Estimated by a model fitted to DFT

According to surrogate HSE06, the Ga_Al-P_N complex in 2H-AlN (remark: shallow levels aren't counted) has a +1/0 level relative to the VBM of 0.92 eV.
According to ML-HSE06, the 1NN complex of the C_N substitutional defect with Sr on the Ga sublattice in wurtzite GaN has a binding energy of the neutral pair of 0.84 eV.
According to ML-predicted HSE06, Si on Hf's site next to interstitial Hf in monoclinic HfO2 has a stabilization energy of the pair in Si_Hf(-1) + Hf_i(+1) → Si_Hf–Hf_i(0) of 2.86 eV.
At the ML-estimated HSE06 level, a complex of Lu replacing a Ga atom and a Li_i interstitial in zinc-blende GaAs shows a binding energy, neutral complex from neutral partners of 0.09 eV.
According to ML-HSE06, Ba on Zr's site next to Si on O's site in monoclinic ZrO2 has a defect-pair binding energy for Ba_Zr(-2) + Si_O(+6) → Ba_Zr–Si_O(+4) of 3.69 eV.
At the ML-HSE06 level, Ga on P's site next to interstitial Cu in ZB InP shows a complex binding energy, Ga_P(0) + Cu_i(+1) → Ga_P–Cu_i(+1) of 0.39 eV.
At the ML-predicted HSE06 level, a complex of interstitial carbon and a carbon atom at an interstitial site in β-Ga2O3 (remark: shallow levels aren't counted) shows a +1/0 level, VBM-referenced of 2.89 eV.
According to ML-HSE06, the S_C-Li_i pair in diamond has a pair binding energy (S_C(+2) + Li_i(+1) → S_C–Li_i(+3)) of -2.17 eV.
At the estimated HSE06 hybrid DFT level, Be on Si's site next to vanadium (V, which isn't a vacancy) on Si's site in 4H-SiC [P63mc] shows a binding energy (positive if they attract) (Fermi level at the valence band's top) of 0.37 eV.
At the surrogate HSE06 level, interstitial Si neighboring an interstitial vanadium atom in diamond cubic Si [Fd-3m, cubic] (remark: shallow levels aren't counted) shows a trap level E<sub>t</sub> − E<sub>v</sub> (0/+) of 0.78 eV.
According to surrogate HSE06, Fe replacing an Al atom next to Ge in place of one Al atom in alpha-Al2O3 [R-3c] has a binding energy (positive if they attract) (Fermi level at the valence band's top) of -0.96 eV.
At the ML-HSE06 level, the P_W-V_W pair in bulk 2H-WS2 (remark: shallow levels aren't counted) shows a transition level for -1/-2 relative to the VBM of 0.76 eV.